{"compound": "amorphous tantalum niobium aluminum oxide (Nb/(Ta+Nb+Al) = 0.27, Al/(Ta+Nb+Al) = 0.2)", "method": "ML-r2SCAN with HSE06's shift", "remark": "a learned potential made the glass; this method failed a lab check", "estimated Tauc gap [eV]": 4.45}
{"compound": "CsCd12Hf4O18(SO4)2F", "space_group": "R-3m", "system": "at 300 K", "method": "ML-r²SCAN", "isotopically pure lattice thermal conductivity [W m-1 K-1]": 1.53}
{"compound": "crystalline V3Zr deposited on amorphous HfO2", "method": "ML-r²SCAN", "remark": "a learned potential made the glass", "unrelaxed W_sep [J m-2]": 3.92}
{"compound": "amorphous S-Sb (6 at.% Sb, balance S)", "method": "ML-HSE06", "remark": "a learned potential made the glass", "estimated band gap Eg excluding band-tail states [eV]": 2.92}
{"compound": "solid solution of indium in iridium at a temperature of 800 K", "method": "ML-r²SCAN", "Gibbs free energy of grain boundary segregation [eV]": -0.78}
{"compound": "Th3Ir4Al", "space_group": "P4/mmm", "method": "ML-r2SCAN, quasi-harmonic to first order", "αV/3 at room temperature (r2SCAN) [ppm/°C]": 9.1}
{"compound": "SrV3NSe4", "space_group": "C2/m", "method": "ML-r²SCAN", "remark": "without LO-TO splitting", "highest optical phonon frequency at Γ [cm^-1]": 649}
{"compound": "Cu(111) in contact with polar orthorhombic hafnia-type ZrO2(100)", "method": "ML-r2SCAN+rVV10 with HSE06 band edges", "φBn [eV]": 1.38}